formula & symmetry & case & functional & energy to exchange two nearby atoms [eV] \\
\hline
Hg$_{3}$Pb & Cmcm, #63 & mercury–lead anti-site defect pair, charge: 0 & ML-r2SCAN & 0.18 \\
SrLaIn$_{3}$O$_{7}$ & Cmm2, #35 & lanthanum–strontium anti-site defect pair, charge: 0 & ML-r2SCAN & 0.04 \\
Cs$_{7}$Rb$_{4}$Mg$_{3}$Sn$_{3}$Au$_{5}$ & P$\bar{1}$, #2 & magnesium–cesium anti-site defect pair, charge: 0 & ML-r2SCAN & 1.03 \\
tin monoxide & Pnma, #62 & tin–oxygen anti-site defect pair, charge: 0 & ML-r2SCAN+rVV10 & 5.62 \\
Hf$_{6}$Zr$_{3}$N & R$\bar{3}$m, #166 & zirconium–hafnium anti-site defect pair, charge: 0 & ML-r2SCAN & 0.14 \\
Ta$_{3}$Be$_{4}$NbTe$_{4}$ & P$\bar{3}$, #147 & niobium–tellurium anti-site defect pair, charge: 0 & ML-r2SCAN & 3.57 \\
Tm$_{4}$CuNi & Pnma, #62 & nickel–thulium anti-site defect pair, charge: 0 & ML-r2SCAN & 2.77 \\
MgPd$_{3}$B & Cm, #8 & palladium–boron anti-site defect pair, charge: 0 & ML-r2SCAN & 1.94 \\
YBi$_{2}$O$_{4}$Te & P4/mmm, #123 & tellurium–yttrium anti-site defect pair, charge: 0 & ML-r2SCAN & 4.75 \\
MnFe$_{2}$F$_{8}$ & Cmmm, #65 & manganese–iron anti-site defect pair, charge: 0 & ML-r2SCAN+U & 0.41 \\
RbSbO3 & Pnn2 & Rb and Sb on each other's sites, charge: 0 & ML-r2SCAN & 6.20 \\
Ga$_{8}$BiN$_{7}$ & F$\bar{4}$3m, #216 & nitrogen–bismuth anti-site defect pair, charge: 0 & ML-r2SCAN & -0.02 \\